Predictions of a model fitted to DFT for known or invented materials (not first-principles results).

We ran ML-r2SCAN on a learned potential's paths on Ga vacancy diffusion in Ba2Ca2Cu2Ga2O6SeS (Pmma, no. 51) (ion charge: -1, path: the easiest) and found that its migration barrier E_m is 2.1 eV.
When Zr2TeSe (P4mm) is calculated with ML-DFT-r2SCAN, the E_f is -1.2 eV atom⁻¹.
We ran ML-DFT-r2SCAN on C7H9ClN4O (P-1, no. 2) (remark: without LO-TO splitting) and found that its top zone-centre optical mode is 3295 1/cm.
We ran ML-DFT-r2SCAN on CoAl3O6 (Cm, no. 8) and found that its incompressibility is 214 GPa.
When the (10-2) surface of SnC (P21/m) is calculated with ML-DFT-r2SCAN, the surface energy is 0.7 J/m^2.
We ran ML-DFT-PBEsol on Ir4N (Pm-3m, no. 221) and found that its electron-phonon resistivity at 300 K is 14 μΩ·cm.
We ran ML-r2SCAN+rVV10 on the (10-17) face of BiInTe3 (R3m, no. 160) and found that its surface energy is 0.4 J/m^2.
We ran ML-DFT-r2SCAN on Nb3VW2S12 (Pmmn, no. 59) and found that its direction-averaged coefficient of linear thermal expansion (CLTE) at 300 K is 8 ppm/°C.
We ran ML-DFT-r2SCAN on the (0001) surface of SrB2S4 (R-3) (from the bulk band edges) and found that its IP is 7.1 eV.
We ran ML-DFT-r2SCAN on In2Sn2Pb6O13 (P-1) and found that its mean κ_lat at 300 K with no phonon–isotope scattering (r2SCAN phonon BTE) is 1.7 W/mK.
We ran ML-r2SCAN+rVV10 on tetragonal NaMgAs(001) covered by cubic Pt(111) (remark: this method failed a lab check) and found that its work of separation (WoS) is 1.3 J/m^2.
When tetragonal TiGa3(001) on top of hexagonal MoSe2(0001) is calculated with ML-r2SCAN+rVV10 with HSE06 band edges (remark: this method failed a lab check), the Schottky barrier height for electrons is 0.5 eV.
When CoCr on amorphous HfO2 with 7 O/nm² between them is calculated with ML-DFT-r2SCAN (remark: a learned potential made the glass; this method failed a lab check), the metal gate effective work function is 4.9 eV.
We ran ML-DFT-r2SCAN on ZnIn2GeN4 (R3m, no. 160) and found that its E_f is 0.0 eV atom⁻¹.
When a-Ta0.89B0.11O0.96N0.96 is calculated with ML-r2SCAN+rVV10 (remark: a learned potential made the glass), the formation energy relative to the pure elements is -2.1 eV atom⁻¹.
We ran ML-DFT-r2SCAN on Mg/diamond(111) and found that its specific interface energy γ_i is 2.9 J/m^2.
When a-SiO2/(Ge,Y)O_x/a-HfO2 (Ge:Y = 75:25 in the interlayer) is calculated with ML-DFT-r2SCAN (remark: a learned potential made the glass; this method failed a lab check; the HfO2 is largely crystalline), the change in threshold voltage is -0.12 V.
When AgIn2PS2 (I-4m2) (at 300 K) is calculated with ML-DFT-r2SCAN, the κ_L (isotopically pure) is 1.5 W/mK.
We ran ML-r2SCAN+U+rVV10 on Sr2MnBr6 (P21/c) and found that its effective mass of electrons is 4 m₀.
When a dilute Bi solute in As (Cmce) is calculated with ML-r2SCAN+rVV10, the solution energy relative to the elemental solute is 0.7 eV.
When CuSc5S4 (C2/m) is calculated with ML-r2SCAN+rVV10, the shear modulus G is 60 GPa.
We ran ML-DFT-r2SCAN on the (112) face of Pb15PdSe32 (I4, no. 79) and found that its surface energy is 0.3 J/m^2.
We ran ML-r2SCAN+rVV10 on amorphous tin zinc phosphorus oxide (Zn/(Sn+Zn+P) = 0.28, P/(Sn+Zn+P) = 0.16) (remark: a learned potential made the glass) and found that its density (d) is 5.7 g/cc.
When Sc4Pd2InGa (R-3m, no. 166) is calculated with ML-DFT-r2SCAN, the shear modulus G is 34 GPa.
We ran ML-r2SCAN with HSE06's shift on a-SiO2-B2O3-Li2O-TiO2 (molar ratio 86.3:6.6:2.7:4.4) (remark: a learned potential made the glass; this method failed a lab check) and found that its estimated Tauc-plot optical bandgap is 5.2 eV.
We ran ML-r2SCAN with hybrid band edges on GaN with an amorphous Ca0.9Ti0.1O1.1 overlayer (remark: a learned potential made the glass; this method failed a lab check) and found that its conduction-band offset (Ca0.9Ti0.1O1.1 minus GaN) is 1.3 eV.
We ran ML-DFT-r2SCAN on amorphous yttrium silicon tantalum oxide (Si/(Y+Si+Ta) = 0.29, Ta/(Y+Si+Ta) = 0.22) (remark: a learned potential made the glass) and found that its energy of formation (E_form) is -3.4 eV atom⁻¹.
When hexagonal WC(10-11) covered by tetragonal LiOH(001), fit 3 is calculated with ML-r2SCAN+rVV10 (remark: this method failed a lab check), the work of separation (WoS) is 1.3 J/m^2.
When Ge11H22N2S4 (P21, no. 4) is calculated with ML-r2SCAN+rVV10, the valence-band hole effective mass is 4 m₀.
We ran ML-DFT-r2SCAN on the (20-1) surface of LiRaSrMg2AlN4 (P21/m) and found that its IP is 2.2 eV.
We ran ML-DFT-r2SCAN on Y7Mg5 (Cmmm, no. 65) and found that its shear modulus G is 23 GPa.
We ran ML-HSE06 on a learned potential's paths on Cl_i diffusion in C13H9ClN4OS (P-1, no. 2) (ion charge: 2, path: the easiest) and found that its migration barrier E_m is 0.7 eV.